ML estimates (not calculations).

P63/m Si3N4(11-20) on P42/mnm GeO2(110), fit 4 by ML-r2SCAN+rVV10 with HSE06 band edges -> valence offset (film less substrate) 1.2 eV
Sc2BeZn8P8 in P212121 by ML-r2SCANh (remark: without LO-TO splitting) -> top optical phonon 483 cm-1
K₀.₅Ag₀.₅Ta₀.₅Nb₀.₅O₃/LaGa₀.₂₅Sc₀.₇₅O₃ interface (substrate: SrZr₀.₅Ti₀.₅O₃(001)) by an ML model of a dielectric-dependent hybrid + spin-orbit coupling (remark: this method failed a lab check) -> hole barrier from the first layer into the second 0.3 eV
CoPd₂ZrO₆ in Cm by ML-r2SCAN+U -> estimated band gap 0.0 eV
film of YIr₂ on SiGe(100) by ML-r2SCAN -> interface energy 0.0 J/m²
ZnSnP₂ in I-42d, antimony replacing tin, in the growth limit that most favours this defect by ML-r2SCAN with HSE06 band edges (remark: further charges may be stable) -> formation energy with Fermi level in mid gap 1.1 eV
Ta₄Ge in P2₁/m by ML-r2SCAN -> plasma frequency 2.8 eV
Ca6ZrTi2Ni4O16 in C2/c, (111) surface by ML-r2SCAN -> surface energy 1.3 J/m2
Na₂MnGe₂S₆ in Cc, neutral vacancy on the sulfur sublattice, S-rich by ML-r2SCAN -> defect formation energy 1.6 eV
Ba₁₅Sr₅Mg₂Au₆ in R-3m by ML-r2SCAN -> estimated band gap 0.0 eV
PtO₂ (010) surface in Pnnm by ML-r2SCAN -> surface energy 1.9 J/m2
amorphous Ta₂O₅-SiO₂-Al₂O₃ (27.6 mol% SiO₂ and 12.1 mol% Al₂O₃, balance Ta₂O₅) by ML-r2SCAN+rVV10 (remark: a learned potential made the glass) -> Young's modulus 85 GPa
GaRuNiGe in F-43m by ML-r2SCAN -> plasma frequency 5.5 eV
La₂ScGa₂ in C2/m by ML-r2SCAN -> bulk modulus 51 GPa
K₂Y₂SnO₆ in C2/m by ML-r2SCAN -> hole mass 4 m_e
CuNpTe2 in P-1 by ML-r2SCAN -> mean lattice thermal conductivity with one isotope of each element at 300 K by the Boltzmann equation in r2SCAN 1.5 W/(m K)
2L-Ta₃Se₄ by ML-r2SCAN+rVV10 (remark: this method failed a lab check) -> work of separation 0.39 J/m²
amorphous Al₂O₃-Ta₂O₅-Ga₂O₃ (37 mol% Ta₂O₅ and 18 mol% Ga₂O₃, balance Al₂O₃) by ML-r2SCAN+rVV10 (remark: a learned potential made the glass) -> Young's modulus 112 GPa
monolayer h-BN on Pt(111) by ML-r2SCAN+rVV10 -> unrelaxed work of separation 0.5 J/m²
AlGa₃N₄(010) [Cm] [wurtzite (11-20)]/SrO(100) [Fm-3m] by ML-r2SCAN+rVV10 with HSE06 band edges -> valence offset (film less substrate) 1.3 eV
BaZnOSe in Cmcm, at 300 kelvin by ML-r2SCAN -> isotopically pure lattice thermal conductivity 2.2 W/(m K)
film of CoAl on Ge(111) by ML-r2SCAN with HSE06 band edges (remark: this method failed a lab check) -> electron barrier 0.6 eV
KRaF₃ in Pnma by ML-HSE06 -> estimated band gap 7.8 eV
Na₃SiBAsP₂ in Amm2 by ML-r2SCAN+rVV10 -> mean lattice thermal conductivity with one isotope of each element at 300 K by the Boltzmann equation in r2SCAN 1.6 W/(m K)